Properties predicted by machine learning for known or invented materials:

We ran ML-r2SCAN+U on MnBeLa2O6 (No. 15) and found that its normalized volume derivative of the magnetic moment, (V/M)(dM/dV) is 0.42.